Estimates for ideal, clean interfaces

surrogate r2SCAN+rVV10 predicts that the P6_3/mmc Zr (10-11)/R-3 CaMgC2O6 (21-34) interface (remark: this method failed a lab check: work of separation) has a W_sep of 1.2 J/m^2.

surrogate r2SCAN+rVV10 gives the CoAl (110)/La2O3 (0001) interface (remark: this method failed a lab check: a work of adhesion's change between two substrates) a W_sep of 1.1 J/m^2.

surrogate r2SCAN+rVV10 gives the Pm-3n Nb3Sn (100)/P-31c Ti3O (10-11) interface a W_sep of 4 J/m^2.

surrogate r2SCAN+rVV10 predicts that Fd-3m MgCu2(111) on P4/mmm Ca3BN3(110) (remark: this method failed a lab check: work of separation) has a W_sep of 1.7 J/m^2.

surrogate r2SCAN+rVV10 gives the P4/mbm Nb3B2 (110)/Imma BaAg2 (112) interface a W_sep of 2.3 J/m^2.

surrogate r2SCAN+rVV10 gives Ag(111) on TiO2-ended SrTiO3(001) (cubic perovskite structure) (remark: this method failed a lab check: a work of adhesion's change between two substrates) a W_sep of 0.9 J/m^2.

surrogate r2SCAN+rVV10 predicts that the P4/nmm ZrS (001)/P4/mmm K2PdCl4 (201) interface (remark: this method failed a lab check: work of separation) has a W_sep of 0.5 J/m^2.

surrogate r2SCAN+rVV10 gives the Fd-3m ZrMo2 (100)/Pm-3m Fe4N (100) interface a W_sep of 4.8 J/m^2.